Estimates for ideal, clean interfaces

At the estimated r2SCAN+rVV10 level, WO3 (001) [P4/nmm] on a SrTiO3 (100) [Pm-3m] substrate shows a work of separation of 0.54 J/m².
At the estimated r2SCAN+rVV10 level, Cmcm NiB(010) on Fm-3m SrS(100) (remark: this method failed a lab check: work of separation) shows a work of separation of 1.01 J/m².
According to estimated r2SCAN+rVV10, Ti3AlC (100) [Pm-3m] on an Au (100) [Fm-3m] substrate has a work of separation of 3.88 J/m².
At the estimated r2SCAN+rVV10 level, HoRh (110) [Pm-3m] on a SrMg2Bi2 (10-11) [P-3m1] substrate (remark: this method failed a lab check: work of separation) shows a work of separation of 1.29 J/m².
According to estimated r2SCAN+rVV10, Pm-3m NdHg(110) on R-3m CaCN2(01-12) (remark: this method failed a lab check: work of separation) has a work of separation of 1.11 J/m².
At the estimated r2SCAN+rVV10 level, LaNi2 (100) [Fd-3m] on a ScRh3 (110) [Pm-3m] substrate shows a work of separation of 3.66 J/m².
According to estimated r2SCAN+rVV10, Th (100) [Fm-3m] on a SrMg2N2 (10-11) [P-3m1] substrate (remark: this method failed a lab check: work of separation) has a work of separation of 1.4 J/m².
At the estimated r2SCAN+rVV10 level, P63/mmc Ti2InN(0001) on P4/mmm NbIr(100) shows a work of separation of 5.5 J/m².
According to estimated r2SCAN+rVV10, BaNb4O6 (001) [P4/mmm] on a ZnSe (110) [F-43m] substrate (remark: this method failed a lab check: work of separation) has a work of separation of 0.64 J/m².
According to estimated r2SCAN+rVV10, TiPtSn (110) [F-43m] on a CeO2 (110) [Fm-3m] substrate has a work of separation of 1.87 J/m².
According to estimated r2SCAN+rVV10, CoAl (111) [Pm-3m] on a W (110) [Im-3m] substrate has a work of separation of 5.13 J/m².
According to estimated r2SCAN+rVV10, Hf (0001)/ScB2 (10−11) (remark: this method has passed no lab check, and failed one on pairs that react) has a work of separation of 3.4 J/m².